Learned estimates of DFT results for materials that may not exist (not calculations)

crystal	space group	functional	refractive index n (λ = 589 nm)
tetragonal ZnSrPdF6	P42/m	ML-r2SCAN shifted to the HSE06 gap	1.58
triclinic Pu4Mn3HfO12	P-1	ML-r2SCAN+U shifted to the HSE06 gap	2.44
triclinic NaCrF3	P-1	ML-r2SCAN+U+rVV10 shifted to the HSE06 gap	1.50
Na2SbB3O8	P21/c	ML-r2SCAN shifted to the HSE06 gap	1.63